Formula  Symmetry  Case  Theory  Surface energy [J/m2]
Sm2Co5La2  R-3m  (0001) surface  ML-r2SCAN  0.64
rhombohedral La3ScO6  R-3  (02-21) surface plane  ML-r2SCAN+rVV10  1.18
orthorhombic SrCa2Cu6Te3O18  Ibca  (110) surface plane  ML-r2SCAN+U  1.19
monoclinic LaRuGe2  P21/m  (10-1) surface plane  ML-r2SCAN  1.16